Estimated by a model fitted to DFT

{"formula": "Re(0001) coating on PtCoO₂(112̄0)", "xc": "surrogate r²SCAN+rVV10", "remark": "this method has passed no lab check, and failed one on pairs that react", "work of interfacial separation per unit area [J m-2]": 3.16}
{"formula": "Pnma IrSi(101) on Im-3m Na(100)", "xc": "surrogate r²SCAN+rVV10", "interface separation energy [J m-2]": 1.53}